La₃AgGeS₇ (P6₃) | ML-r2SCAN | electronic contribution to the polarizability: 43.5 Å³ per formula unit
YBiS3 (P21/m) | ML-HSE06 | electronic contribution to the polarizability: 21.3 Å³ per formula unit
LuBiO₃ (lutetium bismuth oxide) (Pnma) | ML-PBEsol+U | electronic contribution to the polarizability: 10.8 Å³ per formula unit
K₂TcI₆ (potassium technetium iodide) (Fm-3m) | ML-HSE06 | electronic contribution to the polarizability: 44.9 Å³ per formula unit
K12V6Bi10S35O (P-1) | ML-HSE06 | electronic contribution to the polarizability: 85 Å³ per formula unit
Na₂Cr₃O₈ (sodium chromium oxide) (P4bm) | ML-r2SCAN+U and HSE06 | electronic contribution to the polarizability: 18.1 Å³ per formula unit
Na₂CoCuH₆ (sodium cobalt copper hydride) (P-3m1) | ML-r2SCAN | electronic contribution to the polarizability: 12.7 Å³ per formula unit
GdIn₃Ni₄O₁₆ (gadolinium indium nickel oxide) (I4₁22) | ML-HSE06 | electronic contribution to the polarizability: 38.4 Å³ per formula unit
Na₂SbAsO₆ (Imma) | ML-PBEsol+U | electronic contribution to the polarizability: 12.6 Å³ per formula unit
Na₃ZrF₇ (sodium zirconium fluoride) (Cm) | ML-r2SCAN | electronic contribution to the polarizability: 9.4 Å³ per formula unit
MgCdSeS (Pc) | ML-HSE06 | electronic contribution to the polarizability: 13.5 Å³ per formula unit
LuMn₂O₅ (lutetium manganese oxide) (Pbam) | ML-HSE06 | electronic contribution to the polarizability: 12.3 Å³ per formula unit
cubic CsMgPO₄·6H₂O | ML-r2SCAN+U and HSE06 | electronic contribution to the polarizability: 18.0 Å³ per formula unit
SrBPS5 (P3121) | ML-HSE06 | electronic contribution to the polarizability: 23.4 Å³ per formula unit
Na₃CuO₃ (sodium copper oxide) (P2₁) | ML-r2SCAN | electronic contribution to the polarizability: 10.0 Å³ per formula unit
wadeite-type Rb₂SnSi₃O₉ | ML-HSE06 | electronic contribution to the polarizability: 17.6 Å³ per formula unit
ZnFe₃Te₄ (zinc iron telluride) (Cm) | ML-HSE06 | electronic contribution to the polarizability: 35.8 Å³ per formula unit
Bi₃CuSnS₇ (bismuth copper tin sulfide) (P6₃) | ML-HSE06 | electronic contribution to the polarizability: 54.3 Å³ per formula unit
TmMn₄Cr₇Ga₂O₁₉ (P2₁) | ML-HSE06 | electronic contribution to the polarizability: 41.3 Å³ per formula unit
SrCaTi₂O₆ (strontium calcium titanium oxide) (Pmc2₁) | ML-HSE06 | electronic contribution to the polarizability: 16.2 Å³ per formula unit
LuAu₂(SO₄)₄ (C2/m) | ML-r2SCAN and HSE06 | electronic contribution to the polarizability: 31.3 Å³ per formula unit
LuRhO₃ (lutetium rhodium oxide) (R-3) | ML-r2SCAN and HSE06 | electronic contribution to the polarizability: 8.7 Å³ per formula unit
Cs₂Te (cesium telluride) (P23) | ML-HSE06 | electronic contribution to the polarizability: 17.9 Å³ per formula unit
NaTm₂CuS₄ (sodium thulium copper sulfide) (I4₁md) | ML-r2SCAN | electronic contribution to the polarizability: 25.2 Å³ per formula unit